Machine-learning estimates for known or invented materials (not calculations).

ML-r2SCAN+rVV10 with HSE06 band edges run on P42/mnm ZnF2(110) on R-3m RbErS2(0001) (remark: 4f levels left out) finished: valence offset (film less substrate) = -5.5 eV
ML-r2SCAN+rVV10 with HSE06 band edges run on BiPO₄(10-10) on top of Ge(100) finished: valence offset (film less substrate) = -3.6 eV
ML-r2SCAN+rVV10 with HSE06 band edges run on Cu₂CdGeSe₄(001) on top of rhombohedral Al₂O₃(11-23) finished: valence offset (film less substrate) = 2.0 eV
ML-r2SCAN+rVV10 with HSE06 band edges run on R-3m CuAlO2(01-12) on Pnnm OsAs2(001) finished: valence offset (film less substrate) = -1.2 eV